# ML estimates (not calculations)

[ML-r2SCAN meta-GGA] Li2ScSbS4 in Imma: hole mass = 0.46 m_e
[ML-r2SCAN+U] FeLaMnNbO6 in Pc: hole mass = 13.9 m_e